Calculated results with some random noise added

Task: estimate the approximate HSE06 result for a complex of C on the O site and N on the O site in baddeleyite-type hafnia (remark: the host may rearrange around C_O–N_O(+5); the host may rearrange around C_O(+6); C_O(+6) may not be converged; a level of C_O–N_O may be missing).
Answer: binding energy (positive if they attract) (C_O(+6) + N_O(-1) → C_O–N_O(+5)) 3.61 eV

Task: estimate the approximate HSE06 result for a complex of Ge on the Al site and an Al-site vacancy in alpha-aluminum oxide (R-3c) (remark: Ge_Al–v_Al(+2) can rearrange into a lower defect; the host may rearrange around Ge_Al–v_Al(+2); Ge_Al–v_Al can rearrange into a lower defect; the host may rearrange around v_Al(+1); v_Al can rearrange into a lower defect).
Answer: binding energy (positive if they attract) (Ge_Al(+1) + v_Al(+1) → Ge_Al–v_Al(+2)) 0.04 eV